Approximate values from a learned model for known or invented materials (not simulated directly):

With ML-HSE06, we obtain for the BiYO3(001) surface in P4/n (from the bulk band edges) an ionization potential (IP) of 5.42 eV.
Calculations on the (010) surface of NiAsO3 in P21/c (from the bulk band edges) with ML-r2SCAN+U yield an ionization potential (IP) of 6.91 eV.
With ML-r2SCAN, we obtain for the (001) surface of K3GeBS5 in P-1 (from the bulk band edges) an ionization potential (IP) of 4.83 eV.
Calculations on the CrKTeO6(0001) surface in P312 (from the bulk band edges) with ML-HSE06 yield an ionization potential (IP) of 5.53 eV.
With ML-r2SCAN, we obtain for the (010) surface of LiAlHf2N4 in Pc (from the bulk band edges) an ionization potential (IP) of 4.54 eV.
With ML-HSE06, we obtain for the (10-2) surface of CuNb3O8 in P21/c (from the bulk band edges) an ionization potential (IP) of 6.86 eV.
Calculations on the HoNO5H2(001) surface in P2_1 (from the bulk band edges) with ML-HSE06 (remark: 4f levels left out) yield an ionization potential (IP) of 9.52 eV.
Calculations on the (110) surface of Bi2O3 in Pccn (from the bulk band edges) with ML-r2SCAN yield an ionization potential (IP) of 5.29 eV.
Calculations on the Sc3AgRb2F12(11-23) surface in R-3m (from the bulk band edges) with ML-r2SCAN yield an ionization potential (IP) of 5.96 eV.
Calculations on the NpYLi2F8(101) surface in I-4 (from the bulk band edges) with ML-HSE06 yield an ionization potential (IP) of 5.39 eV.
With ML-HSE06, we obtain for the Si2O3Se(001) surface in C2 (from the bulk band edges) an ionization potential (IP) of 8.57 eV.
With ML-HSE06, we obtain for the weberite-type NbNd3O7(101) surface in Cmcm (from the bulk band edges) (remark: 4f levels left out) an ionization potential (IP) of 6.89 eV.
With ML-HSE06, we obtain for the Fe3Mg2O3Se2(110) surface in Pbam (from the bulk band edges) an ionization potential (IP) of 5.09 eV.
With ML-HSE06, we obtain for the (011) surface of BaFe2OS2 in Pmmn (from the bulk band edges) an ionization potential (IP) of 4.92 eV.
Calculations on the SnNa8O6(11-20) surface in P6_3cm (from the bulk band edges) with ML-r2SCAN yield an ionization potential (IP) of 3.65 eV.
With ML-HSE06, we obtain for the AuBa2P(210) surface in Fm-3m (from the bulk band edges) an ionization potential (IP) of 3.09 eV.
Calculations on the BiTi2TaZrO10(111) surface in P-1 (from the bulk band edges) with ML-r2SCAN+U yield an ionization potential (IP) of 7.15 eV.
With ML-HSE06, we obtain for the SnCaF6(100) surface in Fm-3m (from the bulk band edges) an ionization potential (IP) of 11.70 eV.
With ML-HSE06, we obtain for the IrLi2F6(10-14) surface in P-3m1 (from the bulk band edges) an ionization potential (IP) of 8.80 eV.
Calculations on the ordered CaSe0.25S0.75(101) surface in C2/m (from the bulk band edges) with ML-HSE06 yield an ionization potential (IP) of 5.31 eV.
Calculations on the VSbO4F(110) surface in C2/c (from the bulk band edges) with ML-HSE06 yield an ionization potential (IP) of 8.61 eV.
With ML-r2SCAN+rVV10, we obtain for the (11-20) surface of Ge5Sb18Se34 in R3m (from the bulk band edges) an ionization potential (IP) of 5.03 eV.
With ML-HSE06, we obtain for the (010) surface of SrB3O5(OH) in Pna21 (from the bulk band edges) an ionization potential (IP) of 7.89 eV.
Calculations on the Fe3V2SO10F3(001) surface in P2_1/c (from the bulk band edges) with ML-HSE06 yield an ionization potential (IP) of 7.86 eV.
With ML-HSE06, we obtain for the Tl2CaLi2Ra3O8(10-1) surface in P-1 (from the bulk band edges) an ionization potential (IP) of 4.52 eV.
With ML-r2SCAN+rVV10, we obtain for the ErBa2Br7(010) surface in P2_1/c (from the bulk band edges) (remark: 4f levels left out) an ionization potential (IP) of 7.04 eV.
With ML-HSE06, we obtain for the Ta3LuO9(100) surface in C2/m (from the bulk band edges) an ionization potential (IP) of 7.88 eV.
Calculations on the (100) surface of KCrSi2O6 in C2/c (from the bulk band edges) with ML-r2SCAN+U yield an ionization potential (IP) of 3.42 eV.
With ML-HSE06, we obtain for the HfSr2Se4(010) surface in Pbca (from the bulk band edges) an ionization potential (IP) of 5.20 eV.
Calculations on the ZrCaO3(001) surface in P2_1/m (from the bulk band edges) with ML-HSE06 yield an ionization potential (IP) of 7.10 eV.
With ML-HSE06, we obtain for the FePS(100) surface in P2_1/c (from the bulk band edges) an ionization potential (IP) of 6.07 eV.
With ML-r2SCAN+U, we obtain for the Mo2TaBaO7(100) surface in Pnma (from the bulk band edges) an ionization potential (IP) of 4.22 eV.